Learned estimates of DFT results for known or invented materials (not simulated directly)

| formula | symmetry | method | result |
|---|---|---|---|
| Ag₅ZnSb | #123 | ML-r²SCAN | plasma frequency 6.80 eV |
| Sc₂AlNi₃ | #65 | ML-r²SCAN | plasma frequency 5.24 eV |
| CsZr7ScSe14 | P-3m1 | ML-r²SCAN | plasma frequency 2.28 eV |
| Ba₃Pd₇Au₂ | #166 | ML-r²SCAN | plasma frequency 2.23 eV |
| Zr3ScZn17Rh14 | P-1 | ML-r²SCAN | plasma frequency 2.96 eV |
| YMnPd4Co2 | R-3m | ML-r²SCAN | plasma frequency 3.81 eV |
| CoNiZn2 | P4/mmm | ML-r²SCAN | plasma frequency 4.62 eV |
| Fe3CoC2 | Cmcm | ML-r²SCAN | plasma frequency 3.03 eV |
| La3Al17Ga4Cu6Ag10 | P6/mmm | ML-r2SCAN, from the Fermi surface | mean plasma frequency 3.79 eV |
| BaPd₃Al | #74 | ML-r²SCAN | plasma frequency 3.48 eV |
| Ca6Al3In4Pt2Au | P-3m1 | ML-r²SCAN | plasma frequency 3.25 eV |
| La₈SiAs₃S₄ | #166 | ML-r2SCAN+rVV10 | plasma frequency 3.78 eV |